Crystal  Method  Remark  Work of interfacial separation [J/m²]
Cmcm TiSi2(021) on Pnma ZrGe(110), fit 3  ML-r²SCAN+rVV10  this method failed a lab check  2.30
P-3m1 CaMg2Bi2(0001) on R-3m TlSbTe2(0001)  ML-r²SCAN+rVV10  this method failed a lab check  0.53
Ga<sub>4</sub>GeO<sub>8</sub>(20-1) [C2/m]/HfO<sub>2</sub>(10-1) [P2<sub>1</sub>/c]  ML-r²SCAN+rVV10  this method failed a lab check  1.22
BaO<sub>2</sub>H<sub>2</sub>(10-1) [P2<sub>1</sub>/c]/InTe(111) [Fm-3m]  ML-r²SCAN+rVV10  this method failed a lab check  0.63
YInO<sub>3</sub>(10-10) [P6<sub>3</sub>cm]/Bi<sub>4</sub>Si<sub>3</sub>O<sub>12</sub>(110) [I-43d]  ML-r²SCAN+rVV10  this method failed a lab check  1.35
SrTe(100) [Fm-3m]/Ca<sub>4</sub>P<sub>2</sub>O(001) [I4/mmm], lattice match 2  ML-r²SCAN+rVV10  this method failed a lab check  0.63
SrAu<sub>2</sub>O<sub>4</sub>(110) [I4<sub>1</sub>/a]/FeSi(100) [P2<sub>1</sub>3]  ML-r²SCAN+rVV10  this method failed a lab check  3.64
MnO<sub>2</sub>(100) [P4<sub>2</sub>/mnm]/SrTiO<sub>3</sub>(100) [Pm-3m]  ML-r²SCAN+rVV10  this method failed a lab check  1.40
Cs<sub>2</sub>S(101) [Pnma]/Ga<sub>3</sub>PO<sub>7</sub>(11-20) [R3m], lattice match 2  ML-r²SCAN+rVV10  this method failed a lab check  1.52
Si(110) [Fd-3m]/Pb<sub>2</sub>ZrTiO<sub>6</sub>(110) [I4mm] [perovskite (100)]  ML-r²SCAN+rVV10  this method failed a lab check  1.46
P63/mmc Ti3Al(10-10) on R-3m Sb(0001)  ML-r²SCAN+rVV10  this method failed a lab check  2.12
Fm-3m Li2O(111) on P-3m1 HfSe2(0001)  ML-r²SCAN+rVV10  this method failed a lab check  0.33
F-43m InP(100) on F-43m BeTe(110)  ML-r²SCAN+rVV10  this method failed a lab check  0.71
Pca21 HfO2(110) on Cmce KO(010), fit 2  ML-r²SCAN+rVV10  this method failed a lab check  1.30
WN(10-10) [P-6m2]/BAs(110) [F-43m]  ML-r²SCAN+rVV10  this method failed a lab check  1.03
Fe(100) [Im-3m]/BiVO<sub>4</sub>(010) [C2/c]  ML-r²SCAN+rVV10  this method failed a lab check  1.86